P2/c MgWO4(010) on I-42d CuInSe2(110) was studied in ML-r²SCAN+rVV10 with HSE06 band edges, where its valence offset (film less substrate) equals -2.86 eV.

Within ML-r2SCAN, orthorhombic ordered Mg0.5Zn1.5TiRu3O10 (space group Pmn21) is found to have an estimated band gap of 0.03 eV.

triclinic As1 O32 Si7 Zn8 Zr16 (space group P1) was studied in ML-r2SCAN, where its estimated band gap equals 0.00 eV.

non-crystalline Al0.55La0.21Ca0.14Si0.1O1.113N0.244 was studied in ML-r2SCAN (remark: a learned potential made the glass), where its static dielectric constant equals 12.9.

Within ML-r²SCAN+rVV10 with HSE06 band edges, WSSe monolayer (S side down) in contact with Ti3C2Cl2 (remark: this method failed a lab check) is found to have an electron barrier of 0.62 eV.

Rh vacancy in RhAsSe (space group P213) was studied in ML-r²SCAN with HSE06 band edges (remark: further charges may be stable), where its transition level above valence band (+1/0) equals 0.45 eV.

Within ML-r2SCAN, amorphous Ir59Ge41 (2.686 g/cc) (remark: a learned potential made the glass) is found to have a static dielectric constant of 17.3.

Within ML-PBEsol + SOC, orthorhombic Bi3 Ca4 Te1 (space group Cmmm) is found to have a phonon-limited resistivity at 300 K of 41.9 μΩ cm.